At the ML-r2SCAN on a learned potential's paths level, O vacancy migration in As4Cl2Hg3O12 (R-3) (ion charge: -2, path: the easiest) shows a migration energy barrier of 0.81 eV. At the ML-r2SCAN meta-GGA level, AgCo3Eu8 (Pm-3m) shows a room-temperature resistivity of 52 uOhm cm. According to ML-r2SCAN meta-GGA, C3Ta2Zr (C2/c) has an αV/3 at 300 K of 5.9 10⁻⁶/K. At the ML-r2SCAN+rVV10 with HSE06 band edges level, the D022 NbGa3 (001)/tetragonal LaOF (001) interface (remark: this method failed a lab check) shows an n-SBH of 2.92 eV. At the ML-HSE06 + spin-orbit coupling level, an In0.125Ga0.875As/In0.1875Ga0.8125As heterostructure, pseudomorphic on InP(001) (remark: this method failed a lab check) shows a CBM of In0.1875Ga0.8125As relative to In0.125Ga0.875As of -0.02 eV. According to ML-r2SCAN meta-GGA, a neutral Au vacancy in SrAu2Ge2 (Pnma) (Au-rich) has a defect formation enthalpy ΔHf of 0.88 eV. At the ML-r2SCAN meta-GGA level, B6SiTi4 (P-6m2) shows a ħω_p of 3.49 eV. At the ML-r2SCAN+U level, BiO3V (P21/c) shows a ΔHf of -1.95 eV/atom. According to ML-r2SCAN+rVV10 with HSE06 band edges, ML WS2 on a Sb (01-12) electrode (remark: this method failed a lab check) has an n-SBH of 0.52 eV. At the ML-r2SCAN meta-GGA level, RbYP4O12 (P21/c) shows a hole effective mass of 20.3 m_0. According to ML-r2SCAN meta-GGA, As3CZr5 (P63/mcm) has an estimated band gap Eg of 0.00 eV. According to ML-r2SCAN meta-GGA, cadmium orthovanadate (Cmce) has a bulk elastic modulus of 106 GPa.